Estimates, from a fitted model

ML-estimated band gap [eV]:
Cu2MgS2 (#164) 2.42
Cs2SnI5.16Br0.84 1.31
CsZr0.97W1.03O6 (Fd-3m) 3.64
Rb1.6Cs0.4ZrCl6 4.54
CoAs2.55P0.45 0.36
Bi0.6Sb1.4Se2.73S0.27 (Pnma) 0.99
Mn0.82Zn0.18Ga2Se4 2.51
K2MgTe1.95Se0.05 3.11
MgP2O6 (P42/mnm) 8.63
ClF10H5O3 6.03
GaN0.9Sb0.1 1.86
AsBa4SbTe (#107) 0.91
BaFe3PRbS7 1.39
Ce2S2Se3Si 2.11
HfN2Zn 2.69
Ca0.9Fe0.1ZnSO 2.92
KAl0.2In0.8Te2 1.80
SrTi0.9Te0.1O3 3.16
ZnO0.74F0.26 3.79
AgHgSe3Yb 1.20
InHg6.72Ba0.28S6Cl5 2.50
Cu2Se4SnSr 1.59
CsPbBr0.34Cl2.66 2.85
Zn0.79Cd0.21S 3.22